Surrogate-model predictions

We ran ML-estimated HSE06 on a rhenium–tantalum defect pair (Re<sub>Hf</sub>–Ta<sub>Hf</sub>) in monoclinic HfO<sub>2</sub> (remark: shallow levels aren't counted) and found that its ε(+2/+1) − E<sub>v</sub> is 3.5 eV.
When a carbon–germanium defect pair (C<sub>O</sub>–Ge<sub>Ga</sub>) in beta-Ga<sub>2</sub>O<sub>3</sub> (C2/m) is calculated with ML-estimated HSE06 (remark: shallow levels aren't counted), the ε(+5/+1) − E<sub>v</sub> is 1.95 eV.
When interstitial germanium diffusion in diamond-cubic Si (q=+1) is calculated with ML-estimated r2SCAN, the migration barrier is 0.68 eV.
We ran estimated HSE06 on vacancy-assisted diffusion of substitutional manganese on aluminum sites in wurtzite AlN (q=-2) and found that its migration barrier is 2.65 eV.
We ran ML-predicted HSE06 on Au on Ge's site next to S on Ge's site in diamond-cubic Ge (Fd-3m) and found that its E<sub>bind</sub> (energy released on pairing) for E<sub>F</sub> at the VBM is 1.28 eV.
We ran ML-predicted HSE06 on a niobium–rhenium defect pair (Nb<sub>Ga</sub>–Re<sub>Ga</sub>) in cubic GaAs and found that its E<sub>bind</sub> (energy released on pairing) for (Nb<sub>Ga</sub>-Re<sub>Ga</sub>)<sup>+2</sup> from Nb<sub>Ga</sub><sup>+1</sup> + Re<sub>Ga</sub><sup>+1</sup> is 0.1 eV.
When a hafnium–lithium defect pair (Hf<sub>Zn</sub>–Li<sub>i</sub>) in zinc telluride ZnTe (F-43m) is calculated with ML-predicted HSE06, the E<sub>bind</sub> (energy released on pairing) for (Hf<sub>Zn</sub>-Li<sub>i</sub>)<sup>+3</sup> from Hf<sub>Zn</sub><sup>+2</sup> + Li<sub>i</sub><sup>+1</sup> is -0.61 eV.
When a nitrogen–phosphorus defect pair (N<sub>O</sub>–P<sub>Al</sub>) in α-Al<sub>2</sub>O<sub>3</sub> is calculated with ML-predicted HSE06, the E<sub>bind</sub> (energy released on pairing) for (N<sub>O</sub>-P<sub>Al</sub>)<sup>+5</sup> from N<sub>O</sub><sup>+3</sup> + P<sub>Al</sub><sup>+2</sup> is -1.45 eV.
When interstitial germanium diffusion in zinc blende InP (q=0) is calculated with ML-predicted r2SCAN, the migration barrier is 0.85 eV.
When vacancy-assisted diffusion of substitutional bromine on nitrogen sites in hexagonal BN (q=-1) is calculated with estimated r2SCAN, the migration barrier is 5.61 eV.
When Fe on In's site next to Zr on In's site in InGaZnO4 (P2/m) (an ordered alloy) is calculated with ML-HSE06, the E<sub>bind</sub> (energy released on pairing) for E<sub>F</sub> at the VBM is -0.16 eV.
We ran surrogate HSE06 on a boron–tellurium defect pair (B<sub>Si</sub>–Te<sub>C</sub>) in 4H-SiC (P6<sub>3</sub>mc) and found that its E<sub>bind</sub> (energy released on pairing) for neutral pair from neutral constituents is 4.01 eV.